* ThRhBi [P-62m], V(Th) (q = 0) defect, Th-rich growth conditions: ML-r2SCAN energy of formation 2.94 eV
* (0 0 1) La2Ti3Pd17Au6 surface [P4/mmm]: ML-RPBE OH adsorption energy using the revised PBE functional of Hammer, Hansen and Nørskov 0.41 eV
* CuAu(101) on lithium niobate-type lithium niobate (11−20): ML-r2SCAN+rVV10 with HSE06 band edges n-type Schottky barrier height 0.98 eV
* Bi2TeS2 [R3m], C(Bi) defect: ML-r2SCAN+rVV10 with HSE06 band edges (remark: further charges may be stable) acceptor level (0/−1) above Ev 0.42 eV
* (1 0 -1) Ho2MgGe2 surface [C2/m]: ML-r2SCAN electron work function 3.37 eV
* crystalline NbTaCa2 on amorphous HfSiO4 with 4.5 O/nm² between them: ML-r2SCAN (remark: a learned potential made the glass; this method failed a lab check) eWF 3.69 eV
* Hg3Zn3Se2S4 [P-4m2]: ML-r2SCAN and r2SCAN+rVV10 static dielectric constant 14.7
* junction between GaAsSb (Sb content 25%) and Al0.125Ga0.875As0.375Sb0.625, pseudomorphic on CdSe0.8125Te0.1875(001): ML-HSE06 + SOC (remark: this method failed a lab check) conduction band step from GaAs0.75Sb0.25 to Al0.125Ga0.875As0.375Sb0.625 0.36 eV
* Bi2ScO6 [P-62m]: ML-HSE06 predicted band gap 0.00 eV
* Li3GaBi2 [Ibam], (130) surface: ML-r2SCAN+rVV10 E_surf 0.47 J m-2
* anhydrous calcium sulfate (CaSO4) [Pnma], carriers: electrons: ML-HSE06 with spin-orbit coupling where it matters, over all directions average electron effective mass 0.60 m_0
* (10-14) Sr3PbO4 surface [R3m]: ML-r2SCAN valence band maximum below the vacuum level 3.65 eV
* K4Y3TaMo2O16 [Cmcm]: ML-HSE06, on the structure from r2SCAN+rVV10 ion-clamped dielectric constant from the HSE06 hybrid functional 3.31
* LaGdHf2O7 [Imma], O(i) defect, at the chemical potential limit most favorable to the defect: ML-r2SCAN with HSE06 band edges (remark: further charges may be stable) defect formation energy at mid-gap -0.31 eV
* zirconia–crystalline HfCaN2 interface, interfacial oxygen 4.5 nm⁻²: ML-r2SCAN (remark: a learned potential made the glass; this method failed a lab check) eWF 3.77 eV
* a-Si-Sr-La-O (cation ratio Si:Sr:La = 69:28:3): ML-r2SCAN (remark: a learned potential made the glass) formation energy E_f -3.07 eV atom⁻¹